Estimated by a model fitted to DFT

bixbyite indium sesquioxide, vacancy-As pair (Vac(O)–As(In)) | surrogate DFT-HSE06 (remark: shallow levels aren't counted) | ε(2+/0) − Ev: 2.54 eV
α-Al2O3 [R-3c], In on Al's site next to Sc on Al's site | surrogate DFT-HSE06 (remark: shallow levels aren't counted) | ε(0/2−) − Ev: 7.41 eV
GaP [F-43m], W migration by the vacancy mechanism, zinc-blende, on Ga's site, paired with a vacancy of Ga, charge 0 | ML-estimated DFT-r2SCAN | migration barrier: 2.36 eV
tetragonal strontium titanium oxide [I4/mcm], vacancy-Mo pair (Vac(Ti)–Mo(Sr)) | ML-estimated DFT-HSE06 (remark: shallow levels aren't counted) | acceptor ionization energy (0/−): 1.53 eV
cubic Ag (elemental silver) [Fm-3m], Ag-vacancy-assisted migration of Ag-site Ta, fcc | ML-predicted DFT-r2SCAN | migration barrier: 0.7 eV
zinc-blende InP [F-43m], B on In's site next to C on P's site | ML-DFT-HSE06 | binding energy Eb for Fermi energy at the conduction band edge (> 0 is attractive): -0.23 eV
hexagonal lanthanum(III) oxide, F-C pair (F(O)–C(O)) | estimated DFT-HSE06 (remark: shallow levels aren't counted) | acceptor ionization energy (0/−): 3.33 eV
diamond cubic Si [Fd-3m], interstitial F next to interstitial Li | ML-predicted DFT-HSE06 (remark: shallow levels aren't counted) | ε(2+/0) − Ev: 0.29 eV
alpha-gallium(III) nitride, Nb-In pair (Nb(Ga)–In(Ga)) | estimated DFT-HSE06 (remark: shallow levels aren't counted) | ε(+/0) − Ev: 2.72 eV
h-boron nitride, vacancy-Ga pair (Vac(N)–Ga(B)) | ML-estimated DFT-HSE06 | binding energy Eb for (Ga(B)–Vac(N))× from Ga(B)× + Vac(N)× (> 0 is attractive): 3.39 eV
monoclinic ordered Hf₀.₅Zr₀.₅O₂ [Pc], Fe-B pair (Feᵢ–B(Hf)), atomically ordered alloy | ML-estimated DFT-HSE06 | binding energy Eb for Fermi energy at the conduction band edge (> 0 is attractive): 0.9 eV
rutile germanium oxide, La-Be pair (La(Ge)–Be(Ge)) | ML-predicted DFT-HSE06 | binding energy Eb for neutral pair from neutral constituents (> 0 is attractive): 2.14 eV